# Machine-learning estimates for possibly hypothetical materials (not first-principles results)

We ran ML-DFT (r2SCAN) on (Sc$_2$O$_3$)$_{0.379}$(SiO$_2$)$_{0.621}$ glass (remark: a learned potential made the glass) and found that its E$_{form}$ is -3.31 eV/atom.